Properties predicted by machine learning for known or invented materials (not simulated directly)

With ML-r2SCAN meta-GGA, we obtain for La5Co3Cu in C2/m an ε2 at 1 eV excluding the intraband (Drude) term of 39. Calculations on Nb4MoPd3 in I4/mcm with ML-r2SCAN meta-GGA yield an ε2 at 1 eV excluding the intraband (Drude) term of 53. Calculations on Ce3TmGa2As6Au8 in Pm with ML-r2SCAN meta-GGA yield an ε2 at 1 eV excluding the intraband (Drude) term of 23. Calculations on La2MgSi3 in Fmmm with ML-r2SCAN meta-GGA yield an ε2 at 1 eV excluding the intraband (Drude) term of 33.